Estimates, from a fitted model

ML-estimated Young's modulus E [gigapascals]:
TaC0.9024B0.0376: 500
P0.14Nb0.86N0.98: 390
BaTiSiO₅: 160
Cu1.6Zn0.4O: 52
Ti₀.₈₈W₀.₁₂C: 480
MoHf₂: 120
Ni0.54Fe0.46: 200
HErF4: 78
Sn₀.₀₄Ti₀.₉₆C₀.₉₄: 430
C₃NV₂Zr₂: 400
Tb₅Er₃O₁₂: 180
Zn3Bi2: 40
Fe₁.₉₃Zn₀.₀₇O₃: 200
Ti₀.₁₇Nb₀.₈₃C: 500
Ta0.15Fe0.85: 230
Ag₂Se₀.₉₃S₀.₀₇: 33
Ti0.8Mo0.2C0.97: 490
Fe₄C: 180
Cu0.356Ag1.424Se: 39
Au₀.₇₆Co₀.₂₄: 110
Eu₀.₀₈₄Zn₀.₇₅₆Be₀.₀₄Mg₀.₁₂Se: 66
K₈SeN₂: 19
GaNbSe₄: 52
Cs₂LiYAl₂O₆ (Pbcm): 100